Neural-network predictions for possibly hypothetical materials:

Crystal  Theory  Remark  Schottky barrier to the conduction band [eV]
H-terminated diamond(110)–HfRh$_3$ interface  ML-r²SCAN with HSE06 band edges  this method failed a lab check  4.76
α-Ga$_2$O$_3$(11-20)–YGe interface  ML-r²SCAN with HSE06 band edges  this method failed a lab check  0.32
Ge(001)–Zr$_5$Si$_3$ interface  ML-r²SCAN with HSE06 band edges  this method failed a lab check  0.50
AlGaN$_2$(0001)–Ti$_3$Ga interface  ML-r²SCAN with HSE06 band edges  this method failed a lab check  1.12